Predictions of a model fitted to DFT for real and hypothetical materials (not first-principles results).

ML-r²SCAN shifted to the HSE06 gap + spin-orbit coupling run on TaZn2Bi2RuO10 (C2/m, No. 12) finished: refractive index in the long-wavelength limit = 2.65
ML-r²SCAN shifted to the HSE06 gap run on HgCd(SeZrN)4 (I-4, No. 82) finished: refractive index in the long-wavelength limit = 2.92
ML-r²SCAN+rVV10 shifted to the HSE06 gap run on ZrOSe (Pnma, No. 62) finished: refractive index in the long-wavelength limit = 2.75
ML-r²SCAN+U shifted to the HSE06 gap run on AlNbVO6 (Pnnm) finished: refractive index in the long-wavelength limit = 2.23
ML-r²SCAN shifted to the HSE06 gap + spin-orbit coupling run on Li3PbSb3Te7 (R3) finished: refractive index in the long-wavelength limit = 4.41
ML-r²SCAN+rVV10 shifted to the HSE06 gap run on AgInAt4 (P4/nmm, No. 129) finished: refractive index in the long-wavelength limit = 2.45
ML-r²SCAN+rVV10 shifted to the HSE06 gap run on Ba16Sn7CS32 (P1, No. 1) finished: refractive index in the long-wavelength limit = 2.22
ML-r²SCAN shifted to the HSE06 gap run on Cu9V4O18Cl2 (P-1) finished: refractive index in the long-wavelength limit = 2.16
ML-r²SCAN shifted to the HSE06 gap run on C26H36N2O4 (P-1, No. 2) finished: refractive index in the long-wavelength limit = 1.72
ML-r²SCAN shifted to the HSE06 gap run on K5TcO4F2 (P21, No. 4) finished: refractive index in the long-wavelength limit = 1.66
ML-r²SCAN shifted to the HSE06 gap run on H2In2Se5 (C2/c, No. 15) finished: refractive index in the long-wavelength limit = 2.66
ML-r²SCAN+rVV10 shifted to the HSE06 gap run on Cu2ZnSnO4 (C2/m, No. 12) finished: refractive index in the long-wavelength limit = 2.17
ML-r²SCAN shifted to the HSE06 gap run on K3Li3Al2F12 (Ia-3d) finished: refractive index in the long-wavelength limit = 1.370
ML-r²SCAN+rVV10 shifted to the HSE06 gap run on C15H17N3OSe (P-1, No. 2) finished: refractive index in the long-wavelength limit = 1.82
ML-r²SCAN+rVV10 shifted to the HSE06 gap run on C14H13BFO7 (P-1, No. 2) finished: refractive index in the long-wavelength limit = 1.78
ML-r²SCAN shifted to the HSE06 gap run on ordered Zn2.25Cd0.75P2 (Ia-3, No. 206) finished: refractive index in the long-wavelength limit = 3.47
ML-r²SCAN shifted to the HSE06 gap run on HgRe(SCN)4 (I-4) finished: refractive index in the long-wavelength limit = 2.11
ML-r²SCAN shifted to the HSE06 gap run on Zr2RuPdTe2 (I-42d) finished: refractive index in the long-wavelength limit = 3.93
ML-r²SCAN shifted to the HSE06 gap run on LaCO (C2/m, No. 12) finished: refractive index in the long-wavelength limit = 2.02
ML-r²SCAN+rVV10 shifted to the HSE06 gap run on LaYMn2Br3Cl3 (P2/c, No. 13) finished: refractive index in the long-wavelength limit = 2.05
ML-r²SCAN shifted to the HSE06 gap run on RaSbO3 (C2/m, No. 12) finished: refractive index in the long-wavelength limit = 2.32
ML-r²SCAN+rVV10 shifted to the HSE06 gap run on S4Te3Ba (R3m, No. 160) finished: refractive index in the long-wavelength limit = 3.09
ML-r²SCAN shifted to the HSE06 gap run on K2GeSe3 (Cc, No. 9) finished: refractive index in the long-wavelength limit = 2.13
ML-r²SCAN+U+rVV10 shifted to the HSE06 gap run on Ca3H3MnNaO6 (P213, No. 198) finished: refractive index in the long-wavelength limit = 1.74